Surrogate-model predictions for known or invented materials

When Bi2MgTiSe6 (space group R3) is calculated with ML-r²SCAN, the longitudinal sound speed is 3.3 km/s.
We ran ML-r²SCAN on Ca2GaS2(BS3) (space group Pbam) and found that its longitudinal sound speed is 5.2 km/s.
We ran ML-r2SCAN+rVV10 on In3B5O12 (space group Pnma) and found that its longitudinal sound speed is 7.0 km/s.
We ran ML-r²SCAN on VRh4Ir2In (space group P4/mmm) and found that its longitudinal sound speed is 5.5 km/s.
When CaGaAlS4 (space group Cmcm) is calculated with ML-r²SCAN, the longitudinal sound speed is 5.6 km/s.
When Cr2Ir3C (space group R-3m) is calculated with ML-r²SCAN, the longitudinal sound speed is 5.8 km/s.
When Hf4GaZnC2 (space group P-6m2) is calculated with ML-r²SCAN, the longitudinal sound speed is 4.8 km/s.
When Nd2InSb5 (space group I4/mmm) is calculated with ML-r2SCAN+rVV10, the longitudinal sound speed is 3.4 km/s.